Estimated by a model fitted to DFT

With surrogate HSE06, we obtain for the Ti_Si-F_i complex in sinoite (Si2N2O) a complex binding energy, Ti_Si(0) + F_i(-1) → Ti_Si–F_i(-1) of 0.91 eV. Calculations on Ga on W's site next to Sc on W's site in 2H-WSe2 with ML-predicted HSE06 yield a fixed-charge binding energy for Ga_W(-1) + Sc_W(0) → Ga_W–Sc_W(-1) of 0.72 eV. With ML-HSE06, we obtain for As occupying one Zr site in the first coordination shell of a single Mg atom replacing Zr in Hf0.5Zr0.5O2 in hafnia's polar orthorhombic form, with Hf and Zr in alternate (001) planes a binding energy of the complex formed via As_Zr(-3) + Mg_Zr(-2) → As_Zr–Mg_Zr(-5) of -0.45 eV. Calculations on C on N's site next to Na on Al's site in wurtzite AlN with ML-HSE06 yield a binding energy (positive if they attract) (C_N(0) + Na_Al(-2) → C_N–Na_Al(-2)) of 0.69 eV. Calculations on Ni on Ga's site next to Sr on Ga's site in wurtzite GaN with estimated HSE06 yield an energy gain upon Ni_Ga(0) + Sr_Ga(-1) → Ni_Ga–Sr_Ga(-1) of 0.41 eV. With estimated HSE06, we obtain for In on Hf's site next to Si on Hf's site in o-HfO2 in Pca21 a fixed-charge binding energy for In_Hf(0) + Si_Hf(+1) → In_Hf–Si_Hf(+1) of 0.47 eV. Calculations on the Nb_In-F_i complex in bixbyite In2O3 with estimated HSE06 yield a binding energy of the pair in charge state +1 of 1.01 eV. Calculations on an O atom at an interstitial site beside a Mg atom occupying a Mo site in 2H-MoS2 in P63/mmc with ML-HSE06 yield a Fermi-level-dependent binding energy at the conduction band's bottom of 0.15 eV. With ML-estimated HSE06, we obtain for the S_O substitutional defect immediately neighbouring the Hf_Al substitutional defect in theta-Al2O3 a defect-pair binding energy for Hf_Al(+1) + S_O(+2) → Hf_Al–S_O(+3) of -1.01 eV. Calculations on In on the Y sublattice directly beside N at a site normally held by O in bixbyite Y2O3 with ML-estimated HSE06 yield an association energy for In_Y(0) + N_O(+3) → In_Y–N_O(+3) of 0.95 eV. With ML-estimated HSE06, we obtain for Fe on Zn's site next to Sr on Ga's site in crystalline InGaZnO4, with Ga and Zn ordered in rows an energy gain upon Fe_Zn(0) + Sr_Ga(-1) → Fe_Zn–Sr_Ga(-1) of 0.04 eV. Calculations on N on C's site next to interstitial Na in cubic diamond (C) with surrogate HSE06 yield a charge-conserving binding energy for N_C(0) + Na_i(+1) → N_C–Na_i(+1) of 0.83 eV.